Within ML-r2SCAN, amorphous As41Ge27Se32 (remark: a learned potential made the glass) is found to have a low-frequency dielectric constant of 14.4.

A C interstitial defect in ZnO [Fm-3m] was studied in an ML model of the study of a defect (r²SCAN, against HSE06's band edges) (remark: further charges may be stable), where its defect formation energy for a midgap Fermi level, minimized over the allowed atomic chemical potentials equals 2.57 eV.

Within ML-r2SCAN, Sc12AlCu3 [P63/mmc] is found to have an ω_p of 1.53 eV.

Within ML-r2SCAN, a (20-1) slab of Ca5Sb2 [C2/c] is found to have a WF of 2.77 eV.

Within ML-r2SCAN, the Hg impurity in Mo at T = 600 K is found to have a Gibbs energy of GB segregation of -1.28 eV.

CsGeH3Au [P3c1] was studied in ML-r2SCAN, where its estimated energy gap equals 1.20 eV.

A Li atom occupying a Zn lattice site in ZnPtF6 [R-3] was studied in ML-DD-RSH-CAM (remark: further charges may be stable), where its (0/-) acceptor level above the valence band equals 2.25 eV.

the interface of β-AlIn0.25Ga0.75O3 with β-AlGaO3, strained to β-Al1.25Ga0.75O3 (−201) was studied in an ML model of a dielectric-dependent hybrid + SOC (remark: this method failed a lab check), where its valence band offset E_v(β-AlIn0.25Ga0.75O3) − E_v(β-AlGaO3) equals 0.24 eV.

Within ML-HSE06, amorphous La45Si41Al14 oxynitride with 8% N (remark: a learned potential made the glass) is found to have an estimated electronic gap counting tail states of 4.92 eV.

Within ML-r²SCAN with HSE06 band edges, a Si atom occupying an In lattice site in Zn8In3Ga5O20 [P1] (remark: further charges may be stable) is found to have a (+/0) donor level above the valence band of 2.94 eV.

Within ML-HSE06 + SOC, the interface of Si0.5625Ge0.3125Sn0.125 with GaPSb (Sb fraction 0.5), strained to Si0.46875Ge0.53125 (001) (remark: this method failed a lab check) is found to have a conduction band offset E_c(GaP0.5Sb0.5) − E_c(Si0.5625Ge0.3125Sn0.125) of 0.33 eV.

amorphous Ta49Si24Ti16Zr11 oxide was studied in ML-r²SCAN+rVV10 (remark: a learned potential made the glass), where its formation energy equals -3.10 eV per atom.